Surrogate-model predictions

Calculations on Pnma SrRuO3(100) on P4/mbm Ta3B2(110) with ML-estimated r2SCAN+rVV10 yield a work of separation of 3.47 J/m2.